Estimates for ideal, clean interfaces

α-Ti₃AlC₂(0001)/orthorhombic Cu₃Sn(100) stack; ML-predicted r2SCAN+rVV10; separation work 3.56 J/m^2
cubic AlAs(111)B/cubic GaAs(111)B stack; ML-predicted r2SCAN+rVV10; separation work 1.57 J/m^2
Fm-3m Co2MnSn(110) on Fm-3m TiN(100); ML-predicted r2SCAN+rVV10; separation work 2.25 J/m^2
Fm-3m RbBr(100) on P4/nmm BaHI(001); ML-predicted r2SCAN+rVV10; separation work 0.23 J/m^2
P21/c Ca3WO6(001) on F-43m AlAs(100); ML-predicted r2SCAN+rVV10; separation work 1.98 J/m^2
orthorhombic Pd₃Te₂(010)/cubic LaZn(110) stack; ML-predicted r2SCAN+rVV10; separation work 2.39 J/m^2
cubic YIr₂(111)/cubic LaZn(100) stack; ML-predicted r2SCAN+rVV10; separation work 3.39 J/m^2
AgMg(110) on AlF3(10−10) (rhombohedral trifluoride structure); ML-predicted r2SCAN+rVV10 (remark: this method failed a lab check: a work of adhesion's change between two substrates); ideal work of separation (W_sep) 1 J/m^2
K(110) on CoSi(110) (FeSi structure); ML-predicted r2SCAN+rVV10 (remark: this method has passed no lab check, and failed one on pairs that react); ideal work of separation (W_sep) 1.3 J/m^2
P63/mmc Cr2AlC(0001) on Pnma LaBO3(011); ML-predicted r2SCAN+rVV10 (remark: this method failed a lab check: work of separation); separation work 0.77 J/m^2
Pt₃Sn(111)/wurtzite-structured GaN(112̄0); ML-predicted r2SCAN+rVV10 (remark: this method failed its lab check); ideal work of separation (W_sep) 2.1 J/m^2
F-43m LiAlGe(110) on Fm-3m NaI(100); ML-predicted r2SCAN+rVV10; separation work 0.27 J/m^2
Pm-3m PrHg(110) on Cmcm NiB(010); ML-predicted r2SCAN+rVV10; separation work 2.43 J/m^2
Nb(110)/lithium niobate-structured LiTaO₃(112̄0); ML-predicted r2SCAN+rVV10 (remark: this method failed a lab check: a work of adhesion's change between two substrates); ideal work of separation (W_sep) 2.32 J/m^2
fcc Pt(111)/bcc K(110) stack; ML-predicted r2SCAN+rVV10; separation work 1.7 J/m^2
Au(001)/sinoite-structured Si₂N₂O(010); ML-predicted r2SCAN+rVV10 (remark: this method failed its lab check); ideal work of separation (W_sep) 1.34 J/m^2
P4/nmm PaAs2(001) on P-3m1 CaZn2As2(10-11); ML-predicted r2SCAN+rVV10 (remark: this method failed a lab check: work of separation); separation work 0.88 J/m^2
P63/mmc Hf(10-10) on Pnma SrCaSi(001); ML-predicted r2SCAN+rVV10 (remark: this method failed a lab check: work of separation); separation work 1.75 J/m^2
cubic LaZn(110)/cubic BaSnO₃(110) stack; ML-predicted r2SCAN+rVV10 (remark: this method failed a lab check: work of separation); separation work 2.92 J/m^2
tetragonal Sn(101)/tetragonal Ba₂ZnN₂(110) stack; ML-predicted r2SCAN+rVV10 (remark: this method failed a lab check: work of separation); separation work 1.01 J/m^2
Fm-3m Ca(100) on Pm-3m FeNi3(100); ML-predicted r2SCAN+rVV10; separation work 2.48 J/m^2
cubic YPt₃(110)/tetragonal TaP(001) stack; ML-predicted r2SCAN+rVV10; separation work 5.07 J/m^2
cubic LaMg₂(100)/β-Mo₂N(001) stack; ML-predicted r2SCAN+rVV10; separation work 2.68 J/m^2
Im-3m Na(110) on Pnma LaYO3(110); ML-predicted r2SCAN+rVV10 (remark: this method failed a lab check: work of separation); separation work 0.63 J/m^2